Machine-learning estimates for possibly hypothetical materials (not simulated directly)

YRu4Sb12 [Im-3], (100) surface by an ML model of the study of adsorption in HSE06+D4 (starting from r2SCAN's structures) => Cl* adsorption energy ΔE<sub>ads</sub> (hybrid DFT, HSE06+D4) -1.48 eV
Ru<sub>2</sub>InSb<sub>5</sub> [Pc], (100) slab by ML-r²SCAN => energy of carbon adsorption with the regularized-restored SCAN (r²SCAN) functional 3.47 eV
NbSi [Pnma], (210) surface by an ML model of the study of adsorption in HSE06+D4 (starting from r2SCAN's structures) => S* adsorption energy ΔE<sub>ads</sub> (hybrid DFT, HSE06+D4) -1.69 eV
BaGdO [P2<sub>1</sub>/m], (011) slab by ML-r²SCAN => adsorption energy of H<sub>2</sub>O calculated with the r²SCAN functional -0.92 eV
Nb<sub>3</sub>Cu<sub>3</sub>Pt<sub>3</sub>S<sub>8</sub> [R3m], (0001) slab by ML-r²SCAN => energy of hydrogen adsorption with the regularized-restored SCAN (r²SCAN) functional -0.28 eV
RaMnO2 [P3121], (0001) surface by ML-RPBE => RPBE E<sub>ad</sub>(CH<sub>3</sub>) 0.47 eV
CaZr<sub>2</sub>Zn<sub>9</sub> [R-3m], (0001) slab by an ML model of the study of adsorption in HSE06+D4 (starting from r2SCAN's structures) => S* adsorption energy ΔE<sub>ads</sub> (hybrid DFT, HSE06+D4) -2.59 eV
Sc<sub>5</sub>Si<sub>3</sub> [I4/mcm], (001) slab by an ML model of the study of adsorption in HSE06+D4 (starting from r2SCAN's structures) => H* adsorption energy ΔE<sub>ads</sub> (hybrid DFT, HSE06+D4) -1.11 eV